README: all listed values are machine-learned estimates of what the stated method would give and should not be cited as calculations or measurements. Some random noise has been added.

Property: pair binding energy for neutral defects (positive means attraction); system: vanadium substituting for Sn neighboring Re substituting for Sn in rutile stannic oxide (P42/mnm); surrogate HSE06 hybrid DFT value: 1.8 eV.
Here the work of separation after relaxation for Sr-ended SrHfO3(101) covered first with F impurities at 9.0e14 cm⁻² and then with Mo(110) (remark: this method failed a lab check: a work of adhesion's change between two substrates) is given by surrogate r2SCAN+rVV10 as 0.9 J m-2.
Estimated neutral-interstitial binding energy for the Zr interstitial added to the Sb3V complex in α-germanium (surrogate HSE06 hybrid DFT): 2.0 eV.
For a system consisting of a substitutional B impurity at the Ge site neighboring a substitutional Ru impurity at the Si site (BGe–RuSi) in zinc-blende Si$_{0.5}$Ge$_{0.5}$ (F$\bar{4}$3m, no. 216, ordered alloy), the surrogate HSE06 hybrid DFT complex binding energy for neutral pair from neutral constituents (positive if bound) is -0.05 eV.
